## Sm3O3(PO4) (space group C2/m)
ML-DFT (r2SCAN) results
widest gap in the phonon density of states: 260 cm^-1

## Ba3Sr6Ca2ZnS12 (space group Cmmm, #65)
ML-r2SCAN+rVV10 results
specific heat at constant volume at 298 K: 0.386 J g⁻¹ K⁻¹